Machine-learning estimates for known or invented materials (not first-principles results).

| Formula | Symmetry | Functional | Predicted bandgap [eV] |
|---|---|---|---|
| CaHfTeO₆ | #149 | ML-DFT-HSE06 | 4.7 |
| C₁₃H₁₀N₂O₃ | #2 | ML-DFT-HSE06 | 2.9 |